Estimates for ideal, clean interfaces

Formula	Theory	Remark	Result
Zr(0001)/YB2(10−11) stack	ML-estimated r²SCAN+rVV10	this method has passed no lab check, and failed one on pairs that react	work of separation (WoS) 3.16 J/m2
Li(110) on WO2(100) (tugarinovite structure)	ML-estimated r²SCAN+rVV10	this method has passed no lab check, and failed one on pairs that react	work of separation (WoS) 1.88 J/m2
cubic La(100) with a cubic YMg(100) overlayer	ML-estimated r²SCAN+rVV10	-	work of interfacial separation 2.04 J/m2
TiAl(101)/MgWO4(010) stack	ML-estimated r²SCAN+rVV10	this method failed a lab check: a work of adhesion's change between two substrates	work of separation (WoS) 1.44 J/m2